a-As₂₉Se₂₉Ge₂₅S₁₇ | ML-r2SCAN+D3 (remark: a learned potential made the glass) | predicted energy gap excluding band tails 1.57 eV